Please note that all values here are machine-learned estimates of the indicated method's results, not actual calculations or measurements. Some random noise has been added.

Property: cluster binding energy (isolated neutral vacancy and dopants minus the neutral cluster); system: a vacancy with three Bi and one Mg on neighbouring lattice sites in diamond cubic Si (Fd-3m); ML-HSE06 hybrid DFT value: 7.2 eV.
Property: capture energy (drop in energy on adding one neutral interstitial to the neutral cluster); system: Si containing the Ru_i defect attached to a vacant site bordered by one Be in substitutional positions; ML-HSE06 hybrid DFT value: 4.2 eV.
The predicted binding energy of the complex (neutral pair from neutral constituents, positive = bound) for a vacancy on the Si sublattice paired with Ge-site vanadium in zinc-blende Si0.5Ge0.5 (F-43m, compositionally ordered alloy), using ML-HSE06 hybrid DFT, is about 2.3 eV.
System: the (Sr(Ge) + In(Ge)) complex in Ge; functional: ML-HSE06 hybrid DFT; pair binding energy (> 0 is attractive) for neutral defects: 0.7 eV.
The ML-HSE06 hybrid DFT prediction for the total vacancy-dopant binding energy of the vacancy-centred SiC3V cluster in diamond-cubic Ge (Fd-3m) (remark: all defects neutral) is about 0.00 eV.
ML-HSE06 hybrid DFT puts the binding energy (positive if they attract) (between neutral defects) for Ba on Ge's site next to N on Ge's site in diamond-cubic Ge (Fd-3m) at 2.4 eV.
Based on ML-HSE06 hybrid DFT, the binding energy Eb for neutral defects (positive = bound) for N at a substitutional site next to interstitial vanadium in diamond-cubic germanium (Fd-3m) is estimated at 3.64 eV.
For the E_bind for neutral defects (energy released on pairing) for a N interstitial defect adjacent to a Ge vacancy defect in zinc-blende SiGe (ordered alloy structure), the ML-HSE06 hybrid DFT value is 2.71 eV.
Question: For a single nickel interstitial held at a complex of one vacancy and one C on adjoining lattice sites in diamond-cubic germanium (Fd-3m, #227) (remark: all defects neutral), what is the incremental interstitial binding energy in ML-HSE06 hybrid DFT? Answer: about 3.3 eV.
